Surrogate-model predictions

zinc-blende Si₀.₅Ge₀.₅, pair made of C replacing Si and S replacing Ge (C_Si–S_Ge), alloy in an ordered configuration | ML-predicted DFT-HSE06 | association energy ((C_Si–S_Ge)⁰ from C_Si⁰ + S_Ge⁰, positive = bound): 0.83 eV
indium gallium zinc oxide (InGaZnO₄) (space group P2/m), pair made of Sc replacing Ga and a Zn antisite on the Ga site (Sc_Ga–Zn_Ga), alloy in an ordered configuration | surrogate DFT-HSE06 | association energy ((Sc_Ga–Zn_Ga)⁺ from Sc_Ga⁰ + Zn_Ga⁺, positive = bound): 0.07 eV
monoclinic hafnium(IV) oxide (space group P2₁/c), pair made of Cd replacing Hf and a missing Hf atom (Cd_Hf–V_Hf) | estimated DFT-HSE06 (remark: shallow levels aren't counted) | transition level (4-/6-) below E_c: 3.04 eV
ordered Hf₀.₅Zr₀.₅O₂ (space group Pc), pair made of Ta replacing Zr and Ta replacing Zr (Ta_Zr–Ta_Zr), alloy in an ordered configuration | ML-predicted DFT-HSE06 (remark: shallow levels aren't counted) | double donor level (2+/+) above E_v: 4.55 eV
wurtzite AlN (space group P63mc), P on Al's site next to Si on Al's site | ML-predicted DFT-HSE06 | association energy ((P_Al–Si_Al)⁺ from P_Al⁰ + Si_Al⁺, positive = bound): 0.39 eV
zinc-blende indium monophosphide (space group F-43m), pair made of Li replacing In and an interstitial Fe atom (Li_In–Feᵢ) | ML-estimated DFT-HSE06 (remark: shallow levels aren't counted) | acceptor level (0/-) above E_v: 0.94 eV
SnO (space group P4/nmm), Sb migration by the interstitial mechanism, tetragonal, charge +1 | ML-estimated DFT-r2SCAN | migration barrier: 0.84 eV
molybdenite (moly disulfide) (space group P6₃/mmc), pair made of Al replacing Mo and Lu replacing Mo (Al_Mo–Lu_Mo) | ML-DFT-HSE06 | association energy ((Al_Mo–Lu_Mo)⁻ from Al_Mo⁻ + Lu_Mo⁻ + h⁺, positive = bound): 0.23 eV
elemental silicon (Si) (space group Fd-3m), migration of the Sn interstitial, diamond-cubic, q = -1 | estimated DFT-HSE06 | migration barrier: 0.84 eV
4H-SiC (space group P63mc), B on C's site next to Ga on C's site | ML-estimated DFT-HSE06 (remark: shallow levels aren't counted) | acceptor level (0/-) above E_v: 1.4 eV
2H-WSe2 (space group P63/mmc), Hf on W's site next to interstitial Mn | ML-predicted DFT-HSE06 (remark: shallow levels aren't counted) | donor level (+/0) above E_v: 0.87 eV
nickel disilicide (NiSi₂) (space group Fm-3m), Sn–vacancy pair moving on the Ni sublattice, fluorite-type | surrogate DFT-r2SCAN | migration barrier: 3.54 eV
lanthanum sesquioxide (La₂O₃) (space group P-3m1), migration of the Pd interstitial, hexagonal, q = +2 | ML-DFT-r2SCAN | migration barrier: 1.58 eV
titanium disilicide (TiSi₂) (space group Fddd), W–vacancy pair moving on the Si sublattice, C54 | estimated DFT-r2SCAN | migration barrier: 2.01 eV
beta-gallium sesquioxide (space group C2/m), pair made of Lu replacing Ga and Ti replacing Ga (Lu_Ga–Ti_Ga) | ML-DFT-HSE06 (remark: shallow levels aren't counted) | donor level (+/0) above E_v: 3.59 eV
monoclinic zirconium(IV) oxide (space group P2₁/c), pair made of Sn replacing Zr and an interstitial F atom (Sn_Zr–Fᵢ) | surrogate DFT-HSE06 | association energy ((Sn_Zr–Fᵢ)⁻ from Sn_Zr⁰ + Fᵢ⁻, positive = bound): 0.09 eV
wurtzite GaN (space group P63mc), interstitial C next to interstitial Cu | ML-estimated DFT-HSE06 (remark: shallow levels aren't counted) | triple donor level (3+/2+) above E_v: 0.59 eV
CuAu-I ordered In₀.₅Ga₀.₅As (space group P-4m2), pair made of Ge replacing In and Zr replacing Ga (Ge_In–Zr_Ga), alloy in an ordered configuration | ML-DFT-HSE06 | association energy ((Ge_In–Zr_Ga)²⁺ from Ge_In⁺ + Zr_Ga⁺, positive = bound): -0.23 eV
rutile titanium(IV) oxide, pair made of F replacing O and Re replacing Ti (F_O–Re_Ti) | ML-DFT-HSE06 (remark: shallow levels aren't counted) | triple donor level (3+/2+) above E_v: 2.4 eV
hafnon (hafnium(IV) silicate), pair made of Ga replacing Hf and Ti replacing Hf (Ga_Hf–Ti_Hf) | ML-estimated DFT-HSE06 | association energy ((Ga_Hf–Ti_Hf)⁰ from Ga_Hf⁰ + Ti_Hf⁰, positive = bound): 0.14 eV
sphalerite-type cadmium(II) telluride, pair made of Ca replacing Cd and In replacing Cd (Ca_Cd–In_Cd) | surrogate DFT-HSE06 | association energy ((Ca_Cd–In_Cd)⁺ from Ca_Cd⁰ + In_Cd⁺, positive = bound): 0.04 eV
wurtzite beryllium monoxide, pair made of F replacing O and an interstitial Cu atom (F_O–Cuᵢ) | ML-predicted DFT-HSE06 (remark: shallow levels aren't counted) | transition level (2+/0) above E_v: 5.96 eV
CaF2 (space group Fm-3m), S on F's site next to interstitial Cr | ML-estimated DFT-HSE06 (remark: shallow levels aren't counted) | transition level (5+/3+) above E_v: 1.61 eV
α-quartz silicon(IV) oxide, pair made of Y replacing Si and an interstitial Na atom (Y_Si–Naᵢ) | ML-predicted DFT-HSE06 | association energy (Fermi level at the conduction band minimum, positive = bound): 0.2 eV
β-trisilicon tetranitride, pair made of O replacing N and Zr replacing Si (O_N–Zr_Si) | estimated DFT-HSE06 (remark: shallow levels aren't counted) | transition level (-/3-) above E_v: 4.64 eV
zinc-blende GaAs (space group F-43m), Cu on Ga's site next to interstitial C | ML-estimated DFT-HSE06 | association energy (neutral defects, positive = bound): 1.54 eV
2H-tungsten(IV) sulfide (space group P6₃/mmc), pair made of N replacing S and Ti replacing W (N_S–Ti_W) | ML-DFT-HSE06 | association energy (neutral defects, positive = bound): 0.26 eV
diamond-cubic germanium, Zn-vacancy complex (Zn_Ge–V_Ge) | ML-estimated DFT-HSE06 (remark: shallow levels aren't counted) | triple acceptor level (2-/3-) above E_v: 0.64 eV
bixbyite diindium trioxide, pair made of Mo replacing In and an interstitial Be atom (Mo_In–Beᵢ) | surrogate DFT-HSE06 (remark: shallow levels aren't counted) | transition level (5+/4+) below E_c: 1.53 eV
corundum (aluminum(III) oxide), pair made of Ca replacing Al and an interstitial Co atom (Ca_Al–Coᵢ) | ML-estimated DFT-HSE06 | association energy ((Ca_Al–Coᵢ)⁰ from Ca_Al⁻ + Coᵢ⁺, positive = bound): 0.69 eV
zinc-blende ZnS, pair made of N replacing S and Na replacing Zn (N_S–Na_Zn) | surrogate DFT-HSE06 | association energy (Fermi level at the valence band maximum, positive = bound): 1.26 eV
diamond (carbon), pair made of an interstitial Cr atom and an interstitial K atom (Crᵢ–Kᵢ) | surrogate DFT-HSE06 (remark: shallow levels aren't counted) | donor level (+/0) above E_v: 3.52 eV